Rough figures, taken from calculations and perturbed at random

approximate HSE06 hybrid DFT predicts that W on Hf's site in HfO2 (Pca21) has a (3−/−) CTL above the VBM of 5.31 eV.